Estimated by a model fitted to DFT

1. HfO2, +1 state of interstitial Fe, polar orthorhombic: surrogate HSE06 diffusion barrier 2.13 eV
2. monoclinic ZrO2 (P21/c), F-on-O substitution paired with the Sn_Zr substitutional defect at nearest-neighbour distance: surrogate HSE06 E_B (neutral) 1.07 eV
3. 4H-carborundum (P6$_{3}$mc, No. 186), vanadium at an interstitial site complexed with Ge replacing Si: surrogate HSE06 E$_{b}$ for Fermi energy at the valence band edge (> 0 is attractive) -0.02 eV
4. zinc-blende GaAs (F-43m), B on the Ga sublattice with Hf on the Ga sublattice as its nearest neighbour: surrogate HSE06 energy released by the reaction B_Ga(0) + Hf_Ga(+1) → B_Ga–Hf_Ga(+1) 0.03 eV
5. wurtzite GaN, O on N's site next to Ta on Ga's site: ML-predicted HSE06 binding energy (positive if they attract) (Fermi level at mid-gap) -1.3 eV
6. fluorite CaF2, interstitial Au in charge state -1: ML-estimated r2SCAN long-range migration barrier 1.19 eV
7. Ti (P63/mmc), Sr_Ti–V_Ti pair, hcp: surrogate r2SCAN migration barrier 1.28 eV
8. La2O3 (P-3m1), Ag migration by the interstitial mechanism, hexagonal, charge 0: ML-estimated r2SCAN activation energy for migration 0.68 eV
9. 2H-WS2 (P63/mmc), Nb on W's site next to Zn on W's site: ML-HSE06 binding energy (positive if they attract) (Nb_W(-1) + Zn_W(0) + h⁺ → Nb_W–Zn_W(0)) 0.27 eV
10. bixbyite In2O3, N substituting for O next to a Li_i interstitial: ML-estimated HSE06 (remark: shallow levels aren't counted) +5/+4 ionization level above the VBM 0.68 eV
11. zinc-blende GaSb, 0 state of P in interstitial configuration: ML-predicted r2SCAN migration enthalpy 0.53 eV
12. 2H-WSe2, nearest-neighbor pair of a Nb atom occupying a W site and a La_W substitution: ML-HSE06 complex binding energy, La_W(+1) + Nb_W(-1) + h⁺ → La_W–Nb_W(+1) 0.72 eV